Machine-learning estimates, not calculations

With estimated r²SCAN+rVV10, we obtain for a film of TiSi₂(111) [Fddd] on cubic La(100) a work of separation W_sep of 2.7 J/m2. With estimated r²SCAN+rVV10, we obtain for a film of orthorhombic Cu₃Sn(001) on cubic Ca(100) a work of separation W_sep of 1.7 J/m2. Calculations on a film of orthorhombic Cu₃Sn(001) on tetragonal Rb₂HgO₂(001) with estimated r²SCAN+rVV10 (remark: this method failed a lab check: work of separation) yield a work of separation W_sep of 0.4 J/m2. With estimated r²SCAN+rVV10, we obtain for a film of monoclinic Ni₃Sn₄(100) on trigonal Sm₂O₂S(0001) (remark: this method failed a lab check: work of separation) a work of separation W_sep of 1.3 J/m2. Calculations on Fm-3m CoSi2(110) on Pnnm Zr2Se(100) with estimated r²SCAN+rVV10 yield a work of separation W_sep of 2.1 J/m2. With estimated r²SCAN+rVV10, we obtain for a film of cubic NbO(100) on trigonal BaSb₂O₆(112̄0) (remark: this method failed a lab check: work of separation) a work of separation W_sep of 3.5 J/m2. Calculations on a film of hexagonal Ti₃Se₄(101̄0) on orthorhombic TiSi(110) with estimated r²SCAN+rVV10 yield a work of separation W_sep of 1.7 J/m2. With estimated r²SCAN+rVV10, we obtain for P6/mmm ZrB2(10-11) on Fd-3m YRh2(111) a work of separation W_sep of 3.6 J/m2.